# ML estimates for possibly hypothetical materials

YNbAs2S9 (Cmcm), 300 K; ML-r2SCAN+rVV10; lattice thermal conductivity κl in the absence of isotopic disorder: 1.54 W m-1 K-1
CuHfO3 (R-3), 300 K; ML-r2SCAN+U; lattice thermal conductivity κl in the absence of isotopic disorder: 5.5 W m-1 K-1
KPr(SeO4)2 (P-1), 300 K; ML-r2SCAN meta-GGA; lattice thermal conductivity κl in the absence of isotopic disorder: 1.18 W m-1 K-1
stannite copper zinc silicon selenide, 300 K; ML-r2SCAN meta-GGA; lattice thermal conductivity κl in the absence of isotopic disorder: 5.6 W m-1 K-1
dicalcium hexaborate (Ca2B6O11) (P-3m1), 300 K; ML-r2SCAN meta-GGA; lattice thermal conductivity κl in the absence of isotopic disorder: 4.9 W m-1 K-1
Na3Gd(CO3)3 (Ama2), 300 K; ML-r2SCAN meta-GGA; lattice thermal conductivity κl in the absence of isotopic disorder: 1.00 W m-1 K-1
Ba2SrWO6 (P21/c), 300 K; ML-r2SCAN meta-GGA; lattice thermal conductivity κl in the absence of isotopic disorder: 1.27 W m-1 K-1
ZnGa2ZrN4 (Pmc21); ML-r2SCAN meta-GGA; isotopically pure average lattice thermal conductivity at 300 K (r2SCAN, BTE): 34 W m-1 K-1
K6Sr3Bi2P6O22 (P2), 300 K; ML-r2SCAN meta-GGA; lattice thermal conductivity κl in the absence of isotopic disorder: 0.75 W m-1 K-1
HfTiO4 (Pnma); ML-r2SCAN meta-GGA; isotopically pure average lattice thermal conductivity at 300 K (r2SCAN, BTE): 5.5 W m-1 K-1
DyHoErYO6 (Ibca), temperature: 300; ML-r2SCAN meta-GGA; isotopically pure average lattice thermal conductivity at 300 K (r2SCAN, BTE): 8.5 W m-1 K-1
KMg4(PO4)3 (P3m1), at 300 K; ML-r2SCAN meta-GGA; lattice thermal conductivity κl in the absence of isotopic disorder: 4.0 W m-1 K-1